Estimates, from a fitted model

ML-estimated Debye temperature [kelvin]:
Pd2C | 270
ReB2Pt2C | 340
Sr3Sn2Se6 | 200
FeRhMo | 410
Fe1.01Te0.08S0.92 | 300
Na3Zn2AsO6 | 370
LaTl9In2 | 100
Zn3Cu3Si3H10O17 | 460
Immm Ca2CdAg2 | 210
Sn0.35TeIn0.65 | 170
LaSrMgO4 | 450
Mg2.99Y0.01Sb1.09Bi0.91 | 200
P6/mmm DyCo3Si2 | 520
Mo3Fe2Si3 | 510
YTiNb | 250
Ca2BN | 420